# A fitted model's guesses for real and hypothetical materials

With ML-r2SCAN+rVV10, we obtain for Pt₂Au₃ (space group R3̄m) a formation energy per atom of 0.02 eV/atom. With ML-r2SCAN+rVV10, we obtain for Ca₄HgBi₂Te₅Se₃ (space group P1) (remark: without LO-TO splitting) an ω_max(Γ) of 208 1/cm. Calculations on Re₂AlGe (space group Pm3̄m) with ML-r²SCAN yield an estimated VBM–CBM gap of 0.00 eV. Calculations on CaPtCd (space group Pnma) with ML-r2SCAN+rVV10 yield a rigidity modulus of 28.4 GPa. Calculations on 1L-InSe on an In(001) electrode with ML-r2SCAN+rVV10 with HSE06 band edges (remark: this method failed a lab check) yield a Schottky barrier to the conduction band of 0.14 eV. Calculations on Cu₆Pd(221) (space group Cmcm) with ML-PBEsol yield a work function Φ of 4.91 eV. Calculations on Mn3Fe3Se2O16 (space group P1) with ML-r2SCAN+U yield an electron effective mass m* of 3.0 m₀. Calculations on Lu₂CoB₆ (space group Pbam) with ML-r²SCAN yield an estimated VBM–CBM gap of 0.00 eV. Calculations on TiAuSc (space group P63/mmc) with ML-r²SCAN yield an intraband plasma frequency of 2.37 eV. Calculations on Th₂Bi₁₄S₃O₃₉ (space group P1) with ML-r2SCAN+rVV10 yield a K0 of 75 GPa. Calculations on the (110) surface of Mg3ZrSiSnRh6 (space group Fm-3m) with ML-r²SCAN yield a work function Φ of 4.29 eV. Calculations on RbBr(110)/HfSiO₄(100) with ML-r2SCAN+rVV10 with HSE06 band edges yield a valence band offset of RbBr with respect to HfSiO₄ of 1.19 eV.